A fitted model's guesses for materials that may not exist:

Ge(110) with a Pd₂Ge overlayer was studied in ML-r²SCAN with HSE06 band edges (remark: this method failed a lab check), where its n-type barrier height equals 0.60 eV.

BP(001) with a ScB₁₂ overlayer was studied in ML-r²SCAN with HSE06 band edges (remark: this method failed a lab check), where its n-type barrier height equals 0.95 eV.

Within ML-r²SCAN with HSE06 band edges, HfSi on diamond(001) (remark: this method failed a lab check) is found to have an n-type barrier height of 3.96 eV.

Ge(111) with a ZrNi overlayer was studied in ML-r²SCAN with HSE06 band edges (remark: this method failed a lab check), where its n-type barrier height equals 0.44 eV.

O-terminated diamond(001) with a ZrZn overlayer was studied in ML-r²SCAN with HSE06 band edges (remark: this method failed a lab check), where its n-type barrier height equals 3.26 eV.

Within ML-r²SCAN with HSE06 band edges, Si(001) with a NbCrN overlayer (remark: this method failed a lab check) is found to have an n-type barrier height of 0.49 eV.

Within ML-r²SCAN with HSE06 band edges, Nb3Ga on AlGaAs2(001) (remark: this method failed a lab check) is found to have an n-type barrier height of 0.85 eV.

BP(001) with a Hf₃Rh₅ overlayer was studied in ML-r²SCAN with HSE06 band edges (remark: this method failed a lab check), where its n-type barrier height equals 1.23 eV.

Within ML-r²SCAN with HSE06 band edges, N-terminated diamond(110) with a ScRh overlayer (remark: this method failed a lab check) is found to have an n-type barrier height of 2.57 eV.

Within ML-r²SCAN with HSE06 band edges, GaSb(110) with an AuAl₂ overlayer (remark: this method failed a lab check) is found to have an n-type barrier height of 0.37 eV.

In₂AsP(001) with a ScRh₃ overlayer was studied in ML-r²SCAN with HSE06 band edges (remark: this method failed a lab check), where its n-type barrier height equals -0.10 eV.

InGaAs₂(001) with a Lu₅Si₃ overlayer was studied in ML-r²SCAN with HSE06 band edges (remark: this method failed a lab check), where its n-type barrier height equals -0.30 eV.